amorphous ZrO2 with an Y3Ru overlayer
functional: ML-r2SCAN
remark: a learned potential made the glass
rigid work of separation: 4.08 J m⁻²

ScNiSi on Si(001)
functional: ML-r2SCAN
interfacial energy σ: 0.90 J m⁻²

a-Fe91P9
functional: ML-r2SCAN
remark: a learned potential made the glass; the modulus is about 15% above a fully relaxed glass's
elastic modulus (E): 145 GPa

TaN (10-10) [P-6m2] on cubic CaS (100)
functional: ML-r2SCAN+rVV10
remark: this method failed a lab check
ideal work of separation: 0.50 J m⁻²

Sr2YCoO5 (Pnma)
functional: ML-HSE06
ε∞: 4.01

ScNi–AlN (10-10) interface
functional: ML-r2SCAN
interfacial energy σ: 1.17 J m⁻²

In0.5625Ga0.4375As/In0.8125Al0.1875P on InP(001)
functional: ML-HSE06 with spin–orbit coupling
remark: this method failed a lab check
valence band lineup (first layer measured from the second layer): 0.49 eV

Er5Ga3 on F-terminated diamond(001)
functional: ML-r2SCAN with HSE06 band edges
remark: this method failed a lab check; 4f levels left out
n-type Schottky barrier: 0.35 eV

stack with a mixed oxide of boron (50%) and radium (50%) between amorphous SiO2 and amorphous HfO2
functional: ML-r2SCAN
remark: a learned potential made the glass; this method failed a lab check; the HfO2 is largely crystalline
change in threshold voltage: -0.931 V

In0.4375Ga0.5625As/In0.4375Al0.5Ga0.0625As on GaAs(001)
functional: ML-HSE06 with spin–orbit coupling
remark: this method failed a lab check
valence band lineup (first layer measured from the second layer): 0.28 eV

Ga2Cu10Ag2Te5S16 (Pmm2)
functional: ML-B3LYP
ε∞: 8.9

Cd1 Mg3 S6 Si1 (C2/c), sulfur vacancy defect
functional: ML-HSE06
remark: further charges may be stable
charge-state transition level (0/+1) referenced to the VBM: 1.84 eV